Q: What does ML-DFT-r2SCAN give for the (101) surface of Co$_{11}$FeGe$_{7}$ in Pca2$_{1}$, No. 29?
A: The surface energy σ is 1.50 J m⁻².

Task: estimate the ML-r2SCAN+rVV10 result for the (11$\bar{2}$) surface of RaO$_{4}$ in C2/c, No. 15.
Answer: surface energy σ 0.41 J m⁻²